Surrogate-model predictions

theta-aluminum oxide, pair made of an O antisite on the Al site and interstitial vanadium by ML-estimated HSE06 hybrid DFT (remark: shallow levels aren't counted) => (2+/+) double donor level above the valence band 1.65 eV
GaAs (gallium(III) arsenide), C–In defect pair (C_As–In_Ga) by ML-predicted HSE06 hybrid DFT => binding energy (Fermi level at the conduction band minimum, energy cost of separating the pair) 0.07 eV
fluorite calcium fluoride, Si–Li defect pair (Si_F–Liᵢ) by ML-predicted HSE06 hybrid DFT (remark: shallow levels aren't counted) => (6+/4+) transition level above the valence band 3.21 eV
monoclinic HfO2 in P21/c, W on Hf's site next to interstitial Co by ML-HSE06 hybrid DFT => binding energy (neutral pair from neutral constituents, energy cost of separating the pair) 0.44 eV
hexagonal La2O3 in P-3m1, Ge on La's site next to Sc on La's site by ML-HSE06 hybrid DFT => binding energy ((Ge_La–Sc_La)•• formed from Ge_La• + Sc_La•, energy cost of separating the pair) 0.35 eV
m-zirconium dioxide, P–Y defect pair (P_Zr–Y_Zr) by estimated HSE06 hybrid DFT => binding energy ((P_Zr–Y_Zr)× formed from P_Zr• + Y_Zr′, energy cost of separating the pair) 0.57 eV
zinc-blende ZnSe in F-43m, Ta on Zn's site next to Zr on Zn's site by ML-estimated HSE06 hybrid DFT => binding energy ((Ta_Zn–Zr_Zn)••• formed from Ta_Zn• + Zr_Zn••, energy cost of separating the pair) -0.53 eV
bixbyite In2O3 in Ia-3, Mo on In's site next to W on In's site by surrogate HSE06 hybrid DFT (remark: shallow levels aren't counted) => (5+/4+) transition level above the valence band 1.34 eV